{"formula": "Hf₂Y₂Sr₅O₁₁F₂ (001)", "sg": "I4/mmm, tetragonal", "xc": "ML-DFT-r2SCAN", "ionization energy [eV]": 4.4}
{"formula": "MgGeB₂O₆ (101̄4)", "sg": "R3̄, rhombohedral", "xc": "ML-r2SCAN+U", "ionization energy [eV]": 7.6}
{"formula": "ZrTeSe₄ (101̄)", "sg": "P2/m, monoclinic", "xc": "ML-r2SCAN+rVV10", "ionization energy [eV]": 5.6}
{"formula": "MnBa₂Si₃P₉ (210)", "sg": "P4₂/nmc, tetragonal", "xc": "ML-r2SCAN+rVV10", "ionization energy [eV]": 4.3}
{"formula": "KZnAsO4", "sg": "R32", "case": "(01-12) surface", "xc": "ML-r2SCAN+rVV10", "ionization energy [eV]": 6.3}
{"formula": "AgNa₂PS₄ (230)", "sg": "Pmn2₁, orthorhombic", "xc": "ML-r2SCAN+rVV10", "ionization energy [eV]": 5.0}
{"formula": "SrTa2O4", "sg": "P-6m2", "case": "(0001) surface", "xc": "ML-DFT-r2SCAN", "ionization energy [eV]": 2.7}
{"formula": "Ca3Al2N4", "sg": "P21/c", "case": "(10-1) surface", "xc": "ML-DFT-r2SCAN", "ionization energy [eV]": 3.1}
{"formula": "OsRuSe₄ (001)", "sg": "P2₁2₁2₁, orthorhombic", "xc": "ML-r2SCAN+rVV10", "ionization energy [eV]": 5.0}
{"formula": "AgInSnTe4", "sg": "I-4", "case": "(100) surface", "xc": "ML-r2SCAN+rVV10", "ionization energy [eV]": 5.3}
{"formula": "Sr₂Si₃O₈ (100)", "sg": "P2₁/c, monoclinic", "xc": "ML-DFT-r2SCAN", "ionization energy [eV]": 6.3}
{"formula": "ZnCaSrAs₂ (150)", "sg": "Cmc2₁, orthorhombic", "xc": "ML-r2SCAN+rVV10", "ionization energy [eV]": 3.5}